Machine-learning estimates for possibly hypothetical materials (not simulated directly).

Bi(0001) on top of rutile-type SiO2(110)
functional: ML-r2SCAN+rVV10 with HSE06 band edges
n-type SBH: 2.9 eV

Os(0001) on MgF2(101) (rutile structure)
functional: ML-r2SCAN+rVV10 with HSE06 band edges
n-type SBH: 3.6 eV

Pd(001) on top of WO3(001)
functional: ML-r2SCAN+rVV10 with HSE06 band edges
n-type SBH: 0.3 eV

K(110) on top of Pb-terminated PbTiO3(100)
functional: ML-r2SCAN+rVV10 with HSE06 band edges
n-type SBH: 0.5 eV

Os(0001) on Li3PO4(010) (lithiophosphate structure)
functional: ML-r2SCAN+rVV10 with HSE06 band edges
n-type SBH: 4.3 eV

Cr(110) on top of Ta3N5(110)
functional: ML-r2SCAN+rVV10 with HSE06 band edges
n-type SBH: 0.2 eV

Pt(111) on top of LaAlO3(11−20)
functional: ML-r2SCAN+rVV10 with HSE06 band edges
n-type SBH: 2.3 eV

Cr(110) on Ga2O3(010) (β-gallia structure)
functional: ML-r2SCAN+rVV10 with HSE06 band edges
n-type SBH: 0.5 eV

Rh(001) on top of Ta2O5(100)
functional: ML-r2SCAN+rVV10 with HSE06 band edges
n-type SBH: 1.4 eV

W(110) on top of BaO-terminated BaZrO3(001)
functional: ML-r2SCAN+rVV10 with HSE06 band edges
n-type SBH: 0.9 eV

Os(0001) on top of GaPO4(01−12)
functional: ML-r2SCAN+rVV10 with HSE06 band edges
n-type SBH: 2.7 eV

Pt(111) on top of Si2N2O(110)
functional: ML-r2SCAN+rVV10 with HSE06 band edges
n-type SBH: 4.7 eV

Cu3Au(111) on top of KMgF3(110)
functional: ML-r2SCAN+rVV10 with HSE06 band edges
n-type SBH: 3.7 eV

Zn(0001) on top of LiYF4(101)
functional: ML-r2SCAN+rVV10 with HSE06 band edges
n-type SBH: 3.9 eV

W(110) on top of Ta2O5(100)
functional: ML-r2SCAN+rVV10 with HSE06 band edges
n-type SBH: 1.1 eV

Cu(001) on top of LiF(110)
functional: ML-r2SCAN+rVV10 with HSE06 band edges
n-type SBH: 5.9 eV

TiN(001) on top of PbWO4(001)
functional: ML-r2SCAN+rVV10 with HSE06 band edges
n-type SBH: 0.6 eV

Co(0001) on top of Sb2O3(100)
functional: ML-r2SCAN+rVV10 with HSE06 band edges
n-type SBH: 1.2 eV

Ga(010) on top of polar orthorhombic hafnia-type HfO2(100)
functional: ML-r2SCAN+rVV10 with HSE06 band edges
n-type SBH: 1.8 eV

Na(110) on ZnO(10−10) (wurtzite structure)
functional: ML-r2SCAN+rVV10 with HSE06 band edges
n-type SBH: -0.4 eV

Pt(001) on top of YAlO3(001)
functional: ML-r2SCAN+rVV10 with HSE06 band edges
n-type SBH: 4.2 eV

Ir(001) on top of ScPO4(100)
functional: ML-r2SCAN+rVV10 with HSE06 band edges
n-type SBH: 2.7 eV

Ag(111) on top of Li2O(110)
functional: ML-r2SCAN+rVV10 with HSE06 band edges
n-type SBH: 3.9 eV

Ca(111) on top of KCl(110)
functional: ML-r2SCAN+rVV10 with HSE06 band edges
n-type SBH: 1.0 eV